ML estimates for real and hypothetical materials (not first-principles results):

At2 Bi4 O5 in No. 4 by ML-r²SCAN -> electron effective mass 0.5 m_e
Cu2 Na1 P1 Se4 in No. 121, (102) facet, from the bulk band edges by ML-r2SCAN+rVV10 -> ionisation energy 5.0 eV
cubic K$_{2}$SiF$_{6}$ (111)/cubic Rb$_{2}$O (111) stack by ML-r2SCAN+rVV10 with HSE06 band edges -> VBO (K$_{2}$SiF$_{6}$ − Rb$_{2}$O) -6.8 eV
Ga1 Ir4 Mo3 in No. 166, (11$\bar{2}$0) facet by ML-r²SCAN -> E$_{ads}$ of CO (r2SCAN) -2.2 eV
C1 Li8 W1 in No. 156 by ML-r²SCAN -> G 11 GPa
ScFe7P8O32 in Pnma, neutral O vacancy, O-rich by ML-r2SCAN+rVV10 -> ΔE$_{f}$ 3.7 eV
B2 N7 Na5 in No. 139 by ML-r²SCAN -> enthalpy of formation -0.5 eV/atom
Bi1 S3 Sc1 in No. 11, Mg-for-Sc substitution by ML-HSE06 (remark: further charges may be stable) -> (0/-1) charge transition level above the VBM 0.0 eV
Ge$_{0.26}$Sb$_{0.38}$Se$_{0.36}$ glass by ML-r2SCAN+D3 (remark: a learned potential made the glass) -> predicted band gap excluding tail states 1.1 eV
Ba2 O9 Pb1 Si3 in No. 2 by ML-r²SCAN (remark: without LO-TO splitting) -> highest phonon wavenumber at q = 0 (without LO–TO splitting) 1081 cm-1
MoSSe monolayer (Se side down) on a VTe$_{2}$ electrode by ML-r2SCAN+rVV10 -> work of separation without relaxation 0.3 J/m2
Be3 Ge2 K14 O19 Ta2 in No. 2 by ML-HSE06 -> high-frequency dielectric constant 2.6
Re (0001)/Ti$_{2}$N (110) by ML-r2SCAN+rVV10 (remark: this method failed a lab check) -> work of separation 3.9 J/m2
La$_{0.76}$W$_{0.2}$Ti$_{0.04}$O$_{1.82}$ glass by ML-r2SCAN+rVV10 (remark: a learned potential made the glass) -> elastic modulus 73 GPa
amorphous Sn57C18Ga15Zn10 oxide by ML-r2SCAN+rVV10 (remark: a learned potential made the glass) -> gravimetric density 5.8 g/cm³
Cl1 K3 O1 in No. 19, (001) facet, from the bulk band edges by ML-r2SCAN+rVV10 -> ionisation energy 2.3 eV